Predictions of a model fitted to DFT for possibly hypothetical materials.

Formula & Symmetry & Case & Method & Formation enthalpy [eV] \\
\hline
Bi3TlS6 & Cm & neutral S vacancy, S-rich & ML-r2SCAN+rVV10 & 1.15 \\
rhombohedral LiDyTe$_{2}$ (lithium dysprosium telluride) & R-3m, no. 166 & point defect Vac$_{\mathrm{Te}}^{×}$, Te-rich growth conditions & ML-r2SCAN meta-GGA & 3.97 \\
tetragonal Ti$_{2}$In$_{12}$CuGe$_{4}$Pt$_{8}$ & P4$_{2}$/mnm, no. 136 & point defect Vac$_{\mathrm{Ti}}^{×}$, Ti-rich growth conditions & ML-r2SCAN meta-GGA & 1.81 \\
orthorhombic BeGe$_{2}$P$_{4}$ & Pmna, no. 53 & point defect Vac$_{\mathrm{P}}^{×}$, P-rich growth conditions & ML-r2SCAN meta-GGA & 1.97 \\
trigonal GaIr$_{2}$O$_{6}$ (gallium iridium oxide) & P321, no. 150 & point defect Vac$_{\mathrm{O}}^{×}$, O-rich growth conditions & ML-r2SCAN meta-GGA & 3.47 \\
orthorhombic Ba-Mg-Sn compound Ba$_{2}$MgSn$_{7}$ & Fmm2, no. 42 & point defect Vac$_{\mathrm{Sn}}^{×}$, Sn-rich growth conditions & ML-r2SCAN meta-GGA & 0.11 \\
copper zinc germanium sulfide & I-4, No. 82 & neutral Zn monovacancy, zinc chemical potential at its upper limit & ML-r2SCAN meta-GGA & 2.30 \\
tetragonal ordered Mg$_{0.75}$Zn$_{0.25}$S & I-42m, no. 121 & point defect Vac$_{\mathrm{Zn}}^{×}$, Zn-rich growth conditions & ML-r2SCAN meta-GGA & 5.26 \\
Ga5As3Se3 & Cm & neutral As vacancy, As-rich & ML-r2SCAN+rVV10 & 3.39 \\
tetragonal Sr-Ca-Ag-Sn compound Sr$_{7}$CaAg$_{48}$Sn$_{16}$ & P4/mmm, no. 123 & point defect Vac$_{\mathrm{Sn}}^{×}$, Sn-rich growth conditions & ML-r2SCAN+rVV10 & 1.20 \\
In2Mo3O12 & R-3c & neutral O vacancy, O-rich & ML-r2SCAN meta-GGA & 4.64 \\
hexagonal Hf$_{4}$AuC$_{2}$Sb & P-6m2, no. 187 & point defect Vac$_{\mathrm{Au}}^{×}$, Au-rich growth conditions & ML-r2SCAN meta-GGA & 1.52 \\
GeO2 & I41/amd & neutral O vacancy, O-rich & ML-r2SCAN meta-GGA & 4.45 \\
trigonal CuZn$_{2}$N$_{2}$ (copper zinc nitride) & P-3m1, no. 164 & point defect Vac$_{\mathrm{N}}^{×}$, N-rich growth conditions & ML-r2SCAN meta-GGA & -0.42 \\
tetragonal Y-Pd-Al compound YPd$_{5}$Al$_{2}$ & I4/mmm, no. 139 & point defect Vac$_{\mathrm{Al}}^{×}$, Al-rich growth conditions & ML-r2SCAN meta-GGA & 2.37 \\
triclinic BaGe$_{2}$TeAs$_{2}$S$_{5}$ & P1, no. 1 & point defect Vac$_{\mathrm{S}}^{×}$, S-rich growth conditions & ML-r2SCAN meta-GGA & 1.28 \\
orthorhombic Al-Zn-Sn-Ru compound Al$_{4}$Zn$_{3}$Sn$_{2}$Ru$_{3}$ & Pnma, no. 62 & point defect Vac$_{\mathrm{Zn}}^{×}$, Zn-rich growth conditions & ML-r2SCAN meta-GGA & 0.69 \\
V2SnSb4 & R-3m & neutral Sb vacancy, Sb-rich & ML-r2SCAN meta-GGA & 1.43 \\
ThV2O7 & P21/m & neutral O vacancy, O-rich & ML-r2SCAN+U & 4.03 \\
orthorhombic Cs$_{3}$TlSb$_{2}$ (cesium thallium antimonide) & Ibam, no. 72 & point defect Vac$_{\mathrm{Sb}}^{×}$, Sb-rich growth conditions & ML-r2SCAN meta-GGA & 1.59 \\
orthorhombic Mn$_{2}$FeGe (manganese iron germanide) & Imm2, no. 44 & point defect Vac$_{\mathrm{Ge}}^{×}$, Ge-rich growth conditions & ML-r2SCAN meta-GGA & 1.68 \\
C12H13CsO9 & P-1 & neutral H vacancy, H-rich & ML-r2SCAN meta-GGA & 2.14 \\
CoIr & Pmma & neutral Co vacancy, Co-rich & ML-r2SCAN meta-GGA & 1.74 \\
Ba2Bi2O2Te3 & C2/m & neutral Bi vacancy, Bi-rich & ML-r2SCAN meta-GGA & 3.08 \\
triclinic La$_{3}$AlO$_{6}$ (lanthanum aluminum oxide) & P-1, no. 2 & point defect Vac$_{\mathrm{La}}^{×}$, La-rich growth conditions & ML-r2SCAN meta-GGA & 12.63 \\
hexagonal Mn$_{3}$Zn$_{6}$Co$_{3}$Mo$_{4}$Au$_{9}$ & P6/mmm, no. 191 & point defect Vac$_{\mathrm{Zn}}^{×}$, Zn-rich growth conditions & ML-r2SCAN meta-GGA & 1.27 \\
orthorhombic CaGe (calcium germanide) & Cmcm, no. 63 & point defect Vac$_{\mathrm{Ge}}^{×}$, Ge-rich growth conditions & ML-r2SCAN meta-GGA & 1.90 \\
monoclinic Y$_{5}$Ge$_{2}$O$_{12}$ & C2/m, no. 12 & point defect Vac$_{\mathrm{Ge}}^{×}$, Ge-rich growth conditions & ML-r2SCAN meta-GGA & 7.45 \\
tetragonal Ta-Rh compound Ta$_{3}$Rh$_{5}$ & I4mm, no. 107 & point defect Vac$_{\mathrm{Ta}}^{×}$, Ta-rich growth conditions & ML-r2SCAN meta-GGA & 2.81 \\
tetragonal BaSr$_{3}$Fe$_{2}$Bi$_{2}$O$_{12}$ & P4/mmm, no. 123 & point defect Vac$_{\mathrm{O}}^{×}$, O-rich growth conditions & ML-r2SCAN+U & 1.27 \\
monoclinic Y-In-Au compound Y$_{6}$InAu$_{5}$ & C2/m, no. 12 & point defect Vac$_{\mathrm{In}}^{×}$, In-rich growth conditions & ML-r2SCAN+rVV10 & 1.87 \\
tetragonal Nd$_{4}$GeTe$_{3}$ & I4/mmm, no. 139 & point defect Vac$_{\mathrm{Te}}^{×}$, Te-rich growth conditions & ML-r2SCAN meta-GGA & 4.24 \\